Rough figures, taken from calculations and perturbed at random.

Q: What is the approximate DFT-HSE06 metastable donor ionization energy (+/0) for F on O's site next to interstitial H in HfSiO4 (I41/amd)? A: 5.10 eV.
Based on approximate DFT-r2SCAN, the vacancy formation energy for Al migration by the vacancy mechanism in Cu (Fm-3m, fcc, on Cu's site, paired with a vacancy of Cu) is estimated at 1.00 eV.
Method: approximate DFT-r2SCAN; property: lowest calculated energy vs. the NN pair (charge -4, separation 4.02 Å); structure: a substitutional carbon impurity at the oxygen site next to a substitutional magnesium impurity at the hafnium site in ferroelectric orthorhombic HfO2; value: about -0.25 eV.
The value we adopt for the approximate DFT-HSE06 ΔE_seg (Si0.75Ge0.25 bulk → interface) of As in place of Ge or Si at the interface of Si on Si0.75Ge0.25(001) (1.66×10¹⁴ per cm²) (remark: the alloy is an ordered stand-in) is 0.01 eV.
The (2+/0) charge transition level above the VBM that approximate PBE0 assigns to a substitutional arsenic impurity at the silicon site next to an interstitial hydrogen atom in alpha-quartz SiO2 (remark: As_Si–H_i(+2) is lower with its parts further apart) is 1.58 eV.
Within the approximate DFT-HSE06 approximation, the binding energy of the complex (Zr_Si^{0} + F_i^{+} -> (Zr_Si-F_i)^{+}, positive = bound) for Zr on Si's site next to interstitial F in α-quartz SiO2 (P3221) (remark: Zr_Si–F_i(+1) can rearrange into a lower defect; Zr_Si–F_i can rearrange into a lower defect; the host may rearrange around Zr_Si–F_i(+1); F_i(+1) can rearrange into a lower defect; F_i can rearrange into a lower defect) takes the value 0.8 eV.
Approximate DFT-HSE06 predicts the E_mig along [0 0 1] for diffusion of interstitial manganese in rutile TiO2 (P4_2/mnm, q=+3, unpaired electrons: 4) to be about 0.62 eV.
In the approximate DFT-HSE06 description of a substitutional yttrium impurity at the hafnium site next to an interstitial copper atom in monoclinic HfO2 (P2_1/c), the binding energy of the complex (Y_Hf^{-} + Cu_i^{+} -> (Y_Hf-Cu_i)^{0}, positive = bound) is about 0.6 eV.
Next is PdCu on AlAs(001) (remark: this method failed its lab check), where approximate r2SCAN with HSE06 band edges puts the n-type barrier height at 0.6 eV.
Approximate DFT-HSE06 puts the binding energy of the complex (Fermi level at the conduction band minimum, positive = bound) for Sr on Hf's site next to Ti on Hf's site in monoclinic HfO2 (P21/c) at -0.3 eV.
When R3m MoS2(0001) on C2/c SnNb2O6(100) is treated with approximate r2SCAN+rVV10 with HSE06 band edges, the ΔEv (film relative to the substrate) is -0.1 eV.
The approximate r2SCAN+rVV10 result for the ideal work of separation (W_sep) of Cu(111) deposited on brookite-structured TiO2(110) (remark: this method failed a lab check: a work of adhesion's change between two substrates) is 1.38 J/m2.
Q: What is the approximate DFT-HSE06 migration barrier in all three dimensions for diffusion of interstitial hafnium in rock-salt MgO (Fm-3m, q=+4) (remark: 1 of the search's elastic bands or relaxations gave no result, which could hide a lower path; r2SCAN's barrier changed by +1.18 eV from the smaller supercell to the larger, so it may not be converged in the cell's size; In r2SCAN another form that isn't compact lies up to 0.4 eV below the one that the barrier counts from)? A: about 4.0 eV.
For the grain-boundary segregation free energy ΔG_seg of N in Co at 750 K, approximate DFT-r2SCAN yields about -0.82 eV.
Checked the approximate DFT-r2SCAN ΔE_seg (In0.5Ga0.5As bulk → interface) for silicon incorporated on aluminum, gallium or indium sites at the interface between In0.5Al0.5As and the In0.5Ga0.5As(001) substrate (1.44×10¹⁴ per cm²) and got about 0.06 eV.
If approximate DFT-HSE06 is used for the Si/Si0.75Ge0.25(001) heterostructure with B replacing an interfacial Ge or Si atom (1.66×10¹⁴ per cm²) (remark: the alloy is an ordered stand-in), the resulting partitioning energy (bulk Si minus bulk Si0.75Ge0.25) is 0.00 eV.
